## Cmcm ZrSi (010) contact to F-43m AlAs (110), lattice match 2
ML-r2SCAN+rVV10 with HSE06 band edges results
remark: this method failed a lab check
Schottky barrier Φ$_{n}$: 0.83 eV

## Hf4Ti2In3Si4Ni4 (Cm)
ML-r2SCAN results
predicted energy band gap: 0.00 eV

## B$_{2}$Be$_{2}$O$_{5}$ (Cm, no. 8)
ML-r2SCAN results
clamped-ion dielectric permittivity ε(∞): 2.91

## Br dissolved in Pd at 600 K
ML-r2SCAN results
Gibbs energy of GB segregation: -0.77 eV

## CaZrAl2InAg (Pmmn)
ML-r2SCAN results
ħω_p: 2.94 eV

## Si$_{0.83}$Al$_{0.09}$B$_{0.05}$Zr$_{0.03}$O$_{0.68}$N$_{0.83}$ glass
ML-r2SCAN+rVV10 results
remark: a learned potential made the glass
volumetric mass density: 2.87 g/cm3

## CdP$_{4}$Sn$_{2}$Sr (P2$_{1}$, no. 4)
ML-HSE06 results
predicted energy band gap: 1.33 eV

## CuGe$_{3}$La$_{2}$(11-21) surface (P-6m2, no. 187)
an ML model of the study of adsorption in HSE06 (starting from r2SCAN's structures) results
HSE06 ΔE$_{ads}$(H): -0.42 eV

## CdInPSe (R3m, no. 160), Sn incorporated on the In sublattice (Sn$_{\mathrm{In}}$)
an ML model of the study of a defect (r2SCAN+rVV10, against HSE06's band edges, with one trapped carrier's self-interaction removed) results
remark: further charges may be stable
E$_{form}$ (mid-gap Fermi level, growth conditions favoring the defect): -0.19 eV

## CuYZn(101) surface (Pnma, no. 62)
ML-r2SCAN results
vacuum work function: 3.04 eV

## InTa$_{4}$Te$_{8}$ (R3m, no. 160)
ML-HSEsol results
static k value: 15.5

## Rh2P on AlGaAs2(001)
ML-r2SCAN results
interfacial energy per unit area (γ$_{int}$): 0.99 J/m²